Predictions of a model fitted to DFT for known or invented materials (not calculations)

formula  symmetry  functional  remark  predicted bandgap energy [eV]
BaHo2O4  Pnma  ML-r2SCAN+rVV10  4f levels left out  3.77